Task: estimate the ML-r²SCAN+U result for a hafnium sesquioxide(001) slab in Pnma, #62 (from the bulk band edges).
Answer: E$_{vac}$ − E$_{VBM}$ 3.77 eV

Q: What does ML-HSE06 hybrid DFT give for the (102) facet of BaNd$_{2}$CoS$_{5}$ (barium neodymium cobalt sulfide) in I4/mcm, #140 (from the bulk band edges) (remark: 4f levels left out)?
A: The E$_{vac}$ − E$_{VBM}$ is 5.56 eV.